Approximate values from a learned model for known or invented materials:

ML-HSE06 run on Al2Pb3F12(010) surface (space group P2_1/c), from the bulk band edges finished: E_vac − E_VBM = 8.84 eV